Surrogate-model predictions

ML-predicted HSE predicts that the (Ni_i + Zr_Hf) complex in ferroelectric orthorhombic hafnium(IV) oxide (remark: shallow levels aren't counted) has a transition level ε(2+/+) measured from the VBM of 2.36 eV.
estimated HSE predicts that the (H_i + Be_C) complex in 4H-carborundum (remark: shallow levels aren't counted) has a transition level ε(+/0) measured from the VBM of 0.4 eV.
ML-predicted HSE gives the (Cl_i + Hf_Si) complex in elemental silicon-I (remark: shallow levels aren't counted) a transition level ε(+/0) measured from the VBM of 1.14 eV.
ML-estimated r²SCAN predicts that P interstitial migration in wurtzite zinc monoxide (P6_3mc) (singly negative) has a migration barrier of 1.08 eV.
estimated HSE gives interstitial vanadium complexed with Ca on the Zr site in baddeleyite (zirconium(IV) oxide) (remark: shallow levels aren't counted) a transition level ε(2−/3−) measured from the VBM of 5.19 eV.
ML-predicted HSE predicts that the (Zn_Mg + F_O) complex in rock-salt magnesium monoxide has a binding energy E_b for F_O⁺ + Zn_Mg⁰ → (F_O-Zn_Mg)⁺ (energy cost of separating the pair) of 0.2 eV.
ML-predicted HSE gives the (Zr_In + P_O) complex in bixbyite diindium trioxide (Ia-3) a binding energy E_b for P_O⁺ + Zr_In⁺ → (P_O-Zr_In)²⁺ (energy cost of separating the pair) of -0.3 eV.
ML-predicted r²SCAN predicts that Co interstitial migration in θ-aluminum(III) oxide (C2/m) (singly positive) has a migration barrier of 0.29 eV.
ML-estimated HSE predicts that the (O_i + O_i) complex in α-gallium mononitride has a binding energy E_b for Fermi level at the conduction band minimum (energy cost of separating the pair) of -0.07 eV.
ML-estimated HSE predicts that the (S_O + Cl_O) complex in cubic scandium sesquioxide has a binding energy E_b for neutral pair from neutral constituents (energy cost of separating the pair) of 0.36 eV.
ML-HSE gives the (Mo_B + Ga_B) complex in c-boron nitride a binding energy E_b for Ga_B⁰ + Mo_B⁰ → (Ga_B-Mo_B)⁰ (energy cost of separating the pair) of 0.25 eV.
ML-estimated HSE gives the (Cr_i + C_N) complex in wurtzite aluminium nitride (P6_3mc) a binding energy E_b for C_N⁺ + Cr_i²⁺ → (C_N-Cr_i)³⁺ (energy cost of separating the pair) of 1.39 eV.
ML-estimated HSE gives the (Sr_Ga + Si_As) complex in zinc-blende gallium monoarsenide (F-43m) (remark: shallow levels aren't counted) a transition level ε(−/2−) measured down from the CBM of 0.51 eV.
ML-HSE gives Be on C's site next to interstitial Be in C (Fd-3m) (remark: shallow levels aren't counted) a transition level ε(+/0) measured from the VBM of 0.62 eV.
ML-estimated r²SCAN gives Pd interstitial migration in rutile germanium(IV) oxide (P4_2/mnm) (singly positive) a migration barrier of 0.42 eV.
ML-estimated HSE gives the (Nb_Si + Mg_Si) complex in beta-trisilicon tetranitride (remark: shallow levels aren't counted) a transition level ε(2−/3−) measured from the VBM of 5.32 eV.
ML-HSE predicts that the (Nb_Ga + Al_Ga) complex in beta-gallium sesquioxide (C2/m) (remark: shallow levels aren't counted) has a transition level ε(2+/+) measured from the VBM of 2.8 eV.
ML-estimated HSE gives interstitial K next to interstitial O in alpha-quartz SiO2 (P3221) a binding energy E_b for Fermi level at the valence band maximum (energy cost of separating the pair) of -0.76 eV.
ML-HSE gives the (Nb_Ga + Be_Ga) complex in cubic gallium monophosphide a binding energy E_b for Be_Ga⁻ + Nb_Ga²⁺ → (Be_Ga-Nb_Ga)⁺ (energy cost of separating the pair) of 0.64 eV.
estimated r²SCAN predicts that P interstitial migration in wurtzite beryllium monoxide (P6_3mc) (singly positive) has a migration barrier of 1.27 eV.
ML-HSE predicts that the (P_La + Ge_La) complex in hexagonal lanthanum sesquioxide (P-3m1) has a binding energy E_b for Ge_La³⁻ + P_La²⁻ → (Ge_La-P_La)⁵⁻ (energy cost of separating the pair) of 0.47 eV.